Neural-network predictions for materials that may not exist (not first-principles results):

Calculations on Ce4 K1 Te8 (space group C2/m, #12) with ML-r²SCAN+rVV10 yield a shear modulus of 10.6 GPa.
With ML-r²SCAN and r²SCAN+rVV10, we obtain for ordered GeTe0.2S1.8 (space group P-4, #81) a static dielectric constant of 8.0.
Calculations on the interface between silver(001) and gallium oxide (100) (β-gallia structure) with ML-r²SCAN+rVV10 with HSE06 band edges yield an electron barrier of 0.35 eV.
Calculations on the (124) surface of B2 Hf1 V1 (space group Amm2, #38) with ML-r2SCAN yield a work function of 3.95 eV.